Estimated by a model fitted to DFT

According to estimated r2SCAN, the +2 state of diffusing Ca interstitials in zinc-blende BAs has a long-range migration barrier of 1.98 eV.
At the surrogate r2SCAN level, interstitial N carrying total charge -2 in zinc-blende CdTe shows a diffusion barrier of 1.1 eV.
At the surrogate r2SCAN level, the +1 state of Pt in interstitial configuration in SnO2 (space group P42/mnm) (rutile) shows a diffusion barrier of 0.65 eV.
At the ML-r2SCAN level, the +3 state of interstitial Mo in GaSb (zinc-blende) shows a kinetic barrier to long-range diffusion of 1.45 eV.